Machine-learning estimates, not calculations

Hf3Si2(100)/ferroelectric orthorhombic HfO2(100) interface; ML-predicted r²SCAN+rVV10 (remark: this method failed a lab check: work of separation); work of separation per unit area 2.2 J m⁻²
TaNi2(001)/Ag2BaS2(0001) interface; ML-predicted r²SCAN+rVV10 (remark: this method failed a lab check: work of separation); work of separation per unit area 1.9 J m⁻²
ZrN(100)/SrZnO2(101) interface; ML-predicted r²SCAN+rVV10 (remark: this method failed a lab check: work of separation); work of separation per unit area 2 J m⁻²
Ni2Si(101) with an AgMg(110) overlayer; ML-predicted r²SCAN+rVV10 (remark: this method has passed no lab check, and failed one on pairs that react); interface separation energy 2.6 J m⁻²
CoB(210)/Li3Sb(110) interface; ML-predicted r²SCAN+rVV10 (remark: this method failed a lab check: work of separation); work of separation per unit area 1.9 J m⁻²
Ti-ended Ti5Si3(0001) with a Mg(0001) overlayer; ML-predicted r²SCAN+rVV10 (remark: this method has passed no lab check, and failed one on pairs that react); interface separation energy 1.8 J m⁻²
Fd-3m YNi2(110) on Pnma Fe3C(010); ML-predicted r²SCAN+rVV10; work of separation per unit area 4 J m⁻²
Mo3Ge(111)/β-Co(100) interface; ML-predicted r²SCAN+rVV10; work of separation per unit area 4.1 J m⁻²
Ti-ended Ti5Si3(0001) with a Fe(110) overlayer; ML-predicted r²SCAN+rVV10 (remark: this method has passed no lab check, and failed one on pairs that react); interface separation energy 4.2 J m⁻²
TaRu(101)/Ho(0001) interface; ML-predicted r²SCAN+rVV10; work of separation per unit area 3.6 J m⁻²
FePd(001)/TiO2(112) [I41/amd] interface; ML-predicted r²SCAN+rVV10 (remark: this method failed a lab check: work of separation); work of separation per unit area 1.7 J m⁻²
IrO2(110)/InTe(110) interface; ML-predicted r²SCAN+rVV10; work of separation per unit area 1.8 J m⁻²
NaTaO3(010) with a Zr(0001) overlayer; ML-predicted r²SCAN+rVV10 (remark: this method failed a lab check: a work of adhesion's change between two substrates); interface separation energy 1.4 J m⁻²
Sb2Te(0001)/HgIn(01-12) interface; ML-predicted r²SCAN+rVV10; work of separation per unit area 0.5 J m⁻²